Surrogate-model predictions

HoTl(100) [Pm-3m] on Na<sub>2</sub>HgO<sub>2</sub>(001) [I4/mmm] | ML-predicted r²SCAN+rVV10 (remark: this method failed a lab check: work of separation) | work of separation 2.59 J/m²
Hf<sub>5</sub>Si<sub>3</sub>(10-10) [P6<sub>3</sub>/mcm] on La<sub>3</sub>TaO<sub>7</sub>(001) [Cmcm] | ML-predicted r²SCAN+rVV10 (remark: this method failed a lab check: work of separation) | work of separation 1.97 J/m²
Pr(0001) [P6<sub>3</sub>/mmc] on Co<sub>2</sub>MnSi(110) [Fm-3m] | ML-predicted r²SCAN+rVV10 | work of separation 3.07 J/m²
CrB(111) [Cmcm] on Na<sub>2</sub>O(111) [Fm-3m] | ML-predicted r²SCAN+rVV10 (remark: this method failed a lab check: work of separation) | work of separation 0.63 J/m²
LaGaO<sub>3</sub>(120) (orthorhombic perovskite structure)/Cu<sub>3</sub>Au(111) interface | ML-predicted r²SCAN+rVV10 (remark: this method failed a lab check: a work of adhesion's change between two substrates) | work of separation 1.1 J/m²
P-6m2 WC(10-10) on Fm-3m Li3Sb(100) | ML-predicted r²SCAN+rVV10 (remark: this method failed a lab check: work of separation) | work of separation 1.27 J/m²
PdSb<sub>2</sub>(100) [Pa-3] on Ca<sub>2</sub>Si(100) [Pnma] | ML-predicted r²SCAN+rVV10 (remark: this method failed a lab check: work of separation) | work of separation 1.39 J/m²
Pnnm PtGe2(110) on P63/mmc Ti(10-11) | ML-predicted r²SCAN+rVV10 | work of separation 3.46 J/m²